Estimates, from a fitted model

# ML-estimated Debye characteristic temperature [K]; ML-estimated shear modulus [gigapascals]
Mo3Pd | 366 89
Mg0.98Ga0.02Pd1.25Sb | 272 34.3
Nd2Mn3Ag9P7 | 250 37.9
MgGaRh | 314 45.2
YIn2 | 230 31.8
Hf0.8Ti0.2O2 | 471 95
Er2SbPd2 | 208 32.8
Nd3In4Cu4 | 251 34.4